Surrogate-model predictions

Formula & Case & Method & Result \\
\hline
monoclinic HfO2 & As on O's site next to N on O's site & ML-predicted HSE06 & binding energy (positive if they attract) (As_O(+5) + N_O(+1) → As_O–N_O(+6)) 2.3 eV \\
wurtzite GaN & Mn on the Ga site next to P at a N site & ML-predicted HSE06 & binding energy of the 0 complex 0.64 eV \\
4H-SiC & nearest-neighbour configuration of a single Si vacancy and substitutional Cl on the Si site & ML-estimated HSE06 & energy lowering upon pairing, Cl_Si(+2) + v_Si(-1) → Cl_Si–v_Si(+1) 2.63 eV \\
In0.5Ga0.5As, with In and Ga in alternate (001) planes (the real alloy is mostly random) & substitutional Li on the Ga site paired with substitutional Ti on the Ga site at nearest-neighbour distance & surrogate HSE06 & association energy for Li_Ga(-2) + Ti_Ga(+1) → Li_Ga–Ti_Ga(-1) 0.6 eV \\